Estimates for ideal, clean interfaces

1. Imma BaAg2(121) on P42/mnm SnO2(101): ML-estimated r²SCAN+rVV10 (remark: this method failed a lab check: work of separation) work of separation (WoS) 2 J/m²
2. rhombohedral InSe(0001)/α-BaCu₂S₂(101) interface: ML-estimated r²SCAN+rVV10 work of separation (WoS) 0.3 J/m²
3. δ-Ni₂Si(101)/hexagonal AuSn(0001) interface: ML-estimated r²SCAN+rVV10 work of separation (WoS) 2.5 J/m²
4. Ag(001)–La₂SiO₅(100) interface: ML-estimated r²SCAN+rVV10 (remark: this method failed a lab check: a work of adhesion's change between two substrates) interfacial cleavage energy 0.8 J/m²
5. Pb(001)–BaF₂(111) interface: ML-estimated r²SCAN+rVV10 (remark: this method failed a lab check: a work of adhesion's change between two substrates) interfacial cleavage energy 0.3 J/m²
6. fcc Pt(110)/CrB-type NiB(010) interface: ML-estimated r²SCAN+rVV10 work of separation (WoS) 4.3 J/m²
7. tetragonal Ir₃Si(110)/mullite-type Bi₂Al₄O₉(001) interface: ML-estimated r²SCAN+rVV10 (remark: this method failed a lab check: work of separation) work of separation (WoS) 1.4 J/m²
8. cubic LaTe(100)/monoclinic Ag₂SiS₃(001) interface: ML-estimated r²SCAN+rVV10 (remark: this method failed a lab check: work of separation) work of separation (WoS) 1 J/m²
9. cubic CdTe(100)/ε-GaSe(0001) interface: ML-estimated r²SCAN+rVV10 work of separation (WoS) 0.2 J/m²
10. tetragonal NbAs(001)/SiO₂(100) (I4̄2d) interface: ML-estimated r²SCAN+rVV10 (remark: this method failed a lab check: work of separation) work of separation (WoS) 3 J/m²
11. perovskite Ti₃AlC(100)/tetragonal Mo₃B₂(201) interface: ML-estimated r²SCAN+rVV10 work of separation (WoS) 4.2 J/m²
12. orthorhombic In₄Se₃(100)/rhombohedral NaLuS₂(101̄4) interface: ML-estimated r²SCAN+rVV10 work of separation (WoS) 0.7 J/m²